Cd1 Ga2 Hg2 In4 O12 [I4₁/a, #88] by ML-HSE06 hybrid DFT -> reflectance R (hν < E_g) 0.129
Cr1 O6 Sr2 Zn1 [I4/m, #87] by ML-r2SCAN meta-GGA -> reflectance R (hν < E_g) 0.215
Ba4 O22 Si4 Ti5 [C2/m, #12] by ML-r2SCAN meta-GGA -> reflectance R (hν < E_g) 0.118
Ca1 O7 Pb2 Zr1 [C2, #5] by ML-r2SCAN meta-GGA -> reflectance R (hν < E_g) 0.139
B8 Np1 O24 Ta3 [P2/c, #13] by ML-r2SCAN and r2SCAN+rVV10 -> reflectance R (hν < E_g) 0.090
F1 Ga1 N1 O4 Rb1 [Cc, #9] by ML-HSE06 hybrid DFT -> reflectance R (hν < E_g) 0.0425
As1 Cl6 Mg1 Rb1 [P312, #149] by ML-HSE06 hybrid DFT -> reflectance R (hν < E_g) 0.074
Ba1 H4 K2 [I4/mmm, #139] by ML-HSE06 hybrid DFT -> reflectance R (hν < E_g) 0.0677